A fitted model's guesses (not calculations)

ML-r2SCAN with HSE06 band edges predicts that zirconium at the lutetium position in LSO (No. 15) (remark: further charges may be stable) has a charge-state transition level (0/-) under the CBM of 0.1 eV.
ML-r²SCAN gives VFe4Co (No. 123) an unscreened Drude plasma energy of 4.7 eV.
ML-r²SCAN predicts that Bi15Mg32PO72 (No. 143) has a theoretical density of 6.3 g/cm3.
ML-r2SCAN+rVV10 gives CaBr2 (P-3m1) (at 300 K) a phonon thermal conductivity for a grain size of 100 nm of 2.5 W/(m·K).
ML-r²SCAN gives Sr2NbO(PO4)2F (P21) a Frohlich constant for electrons of 8.
ML-r2SCAN+rVV10 shifted to the HSE06 gap gives Y6ScBr10 (No. 2) a photon energy at which the direct absorption coefficient reaches 1 μm⁻¹ of 1.0 eV.
ML-r2SCAN+U predicts that YO(PO4) (P212121) has an average phonon wavenumber of 470 cm-1.
ML-r2SCAN+rVV10 gives Ni2Mn2Th5N9 (Cmm2) a reflectance at 633 nm of 31 %.